| crystal | method | remark | dielectric constant κ (static) |
|---|---|---|---|
| glassy GeSbS (atomic ratio Ge:Sb:S = 6:21:73) | ML-r2SCAN meta-GGA | a learned potential made the glass | 11.9 |
| amorphous Cr14Se80Te6 | ML-r2SCAN meta-GGA | a learned potential made the glass | 11.0 |
| glassy Al–Ta–Zr–O (16.2 at.% Al, 9.6 at.% Ta, 8.6 at.% Zr and 65.6 at.% O) | ML-r2SCAN meta-GGA | a learned potential made the glass | 14.9 |
| glassy La–Nb–O (21.5 at.% La, 13.2 at.% Nb and 65.3 at.% O) | ML-r2SCAN meta-GGA | a learned potential made the glass | 23.4 |